These calculated values have been blurred a little, so none is exact.

The value we adopt for the approximate r2SCAN+rVV10 with HSE06 band edges ΔE_v (MoS₂ relative to BaSiN₂) of orthorhombic BaSiN₂(010) covered by rhombohedral MoS₂(0001) is about -0.2 eV.
In the approximate r2SCAN+rVV10 with HSE06 band edges description of orthorhombic SrN₆(113) covered by orthorhombic Ca₂SnO₄(111), the ΔE_v (Ca₂SnO₄ relative to SrN₆) is about -0.21 eV.
Going by approximate r2SCAN+rVV10 with HSE06 band edges, the ΔE_v (CsH relative to CuInO₂) for Fm-3m CsH(100) on R-3m CuInO2(01-12) should be 0.05 eV.
The approximate r2SCAN+rVV10 with HSE06 band edges ΔE_v (Ga₂O₃ relative to HfO₂) for R-3c Ga2O3(0001) on P42/nmc HfO2(001) is 1.2 eV.
Our approximate r2SCAN+rVV10 with HSE06 band edges estimate of the ΔE_v (SrSiO₃ relative to ZrO₂) for C2/c SrSiO3(10-1) on Fm-3m ZrO2(111) is -1.86 eV.
The ΔE_v (As₂S₃ relative to Ge₂Sb₂Te₅) that approximate r2SCAN+rVV10 with HSE06 band edges assigns to trigonal Ge₂Sb₂Te₅(0001) covered by monoclinic As₂S₃(010) is -2.08 eV.
For ε-ZnO₂H₂(001) covered by orthorhombic AlGaN₂(010) [wurtzite (10-10)], the ΔE_v (AlGaN₂ relative to ZnO₂H₂) at the approximate r2SCAN+rVV10 with HSE06 band edges level of theory is about 0.24 eV.
Property: ΔE_v (SrSb₂O₆ relative to Ga₂AsP); system: tetragonal Ga₂AsP(001) [zincblende (100)] covered by trigonal SrSb₂O₆(101̄2); approximate r2SCAN+rVV10 with HSE06 band edges value: about -4.16 eV.
In approximate r2SCAN+rVV10 with HSE06 band edges, the ΔE_v (HfSe₃ relative to BaTiO₃) associated with P21/m HfSe3(001) on P4mm BaTiO3(100) is about -0.5 eV.
Evaluating the ΔE_v (RbIO₃ relative to Bi₂S₃) for orthorhombic Bi₂S₃(100) covered by rhombohedral RbIO₃(112̄0) with approximate r2SCAN+rVV10 with HSE06 band edges gives -0.87 eV.
The ΔE_v (SiC relative to MoS₂) for hexagonal MoS₂(0001) covered by 6H SiC(0001)B, according to approximate r2SCAN+rVV10 with HSE06 band edges, is about 0.22 eV.
In the approximate r2SCAN+rVV10 with HSE06 band edges description of rhombohedral InSe(0001) covered by monoclinic Al₂O₃(100), the ΔE_v (Al₂O₃ relative to InSe) is -2.10 eV.
